Machine-learning estimates, not calculations

formula & method & remark & result \\
\hline
cubic YZn(111)/orthorhombic Ca3VN3(001) junction & ML-r2SCAN+rVV10 & this method failed a lab check: work of separation & interface separation energy 1.81 J m⁻² \\
β-Ba2TiO4(001)/rhombohedral NaYS2(10-14) junction & ML-r2SCAN+rVV10 & - & interface separation energy 1.02 J m⁻² \\
cubic Laves phase PrPt2(110)/hexagonal MgB2(0001) junction & ML-r2SCAN+rVV10 & - & interface separation energy 4.05 J m⁻² \\
bcc Ta(111)/orthorhombic Cu3Ge(100) junction & ML-r2SCAN+rVV10 & - & interface separation energy 3.74 J m⁻² \\
Sc(0001)/Ni2Si(100) (Co2Si type) & ML-r2SCAN+rVV10 & this method has passed no lab check, and failed one on pairs that react & work of interfacial separation per unit area 3.96 J m⁻² \\
cubic DyH2(111)/fcc Ag(100) junction & ML-r2SCAN+rVV10 & - & interface separation energy 1.71 J m⁻² \\
cubic YPd3(100)/tetragonal Bi2O2Se(103) junction & ML-r2SCAN+rVV10 & this method failed a lab check: work of separation & interface separation energy 2.15 J m⁻² \\
monoclinic HfS3(001)/rhombohedral RbIO3(11-20) junction & ML-r2SCAN+rVV10 & - & interface separation energy 0.27 J m⁻² \\
β′-NbRu(101)/cubic LaZn(111) junction & ML-r2SCAN+rVV10 & - & interface separation energy 2.94 J m⁻² \\
Sc(0001)/NiSi2(110) (fluorite type) & ML-r2SCAN+rVV10 & this method has passed no lab check, and failed one on pairs that react & work of interfacial separation per unit area 3.78 J m⁻² \\
cubic BaNbO3(110)/tetragonal YSi2(001) junction & ML-r2SCAN+rVV10 & - & interface separation energy 1.14 J m⁻² \\
hexagonal CuS(0001)/tetragonal NbP(101) junction & ML-r2SCAN+rVV10 & - & interface separation energy 2.4 J m⁻² \\
P4/mmm FePt(001) on R-3 La4Ti3O12(10-14) & ML-r2SCAN+rVV10 & this method failed a lab check: work of separation & interface separation energy 1.35 J m⁻² \\
monoclinic As2Se3(010)/SnSe(010) [Cmcm] junction & ML-r2SCAN+rVV10 & - & interface separation energy 0.35 J m⁻² \\
P6/mmm TaB2(10-11) on P6/mmm LaCu2(10-11) & ML-r2SCAN+rVV10 & - & interface separation energy 2.61 J m⁻² \\
P-3m1 TiSe2(0001) on R-3m NaInSe2(01-12) & ML-r2SCAN+rVV10 & this method failed a lab check: work of separation & interface separation energy 0.17 J m⁻² \\
tetragonal CuAu(110)/cubic TaC(100) junction & ML-r2SCAN+rVV10 & - & interface separation energy 2.07 J m⁻² \\
Fd-3m ScNi2(100) on Pm-3m YbIn(100) & ML-r2SCAN+rVV10 & - & interface separation energy 2.72 J m⁻² \\
CrB-type NiB(010)/hexagonal NbSe2(0001) junction & ML-r2SCAN+rVV10 & - & interface separation energy 1.28 J m⁻² \\
L21 Co2FeAl(111)/rock-salt LiH(100) junction & ML-r2SCAN+rVV10 & this method failed a lab check: work of separation & interface separation energy 1.5 J m⁻² \\
cubic HoTe(100)/cubic CaO(100) junction & ML-r2SCAN+rVV10 & this method failed a lab check: work of separation & interface separation energy 0.48 J m⁻² \\
P63/mmc Nb2AlC(0001) on Pm-3m AuZn(110) & ML-r2SCAN+rVV10 & - & interface separation energy 3.97 J m⁻² \\
orthorhombic Pd7Se4(010)/cubic VN(100) junction & ML-r2SCAN+rVV10 & - & interface separation energy 1.56 J m⁻² \\
orthorhombic Nb2B3(010)/cubic ZnSe(110) junction & ML-r2SCAN+rVV10 & this method failed a lab check: work of separation & interface separation energy 2.03 J m⁻² \\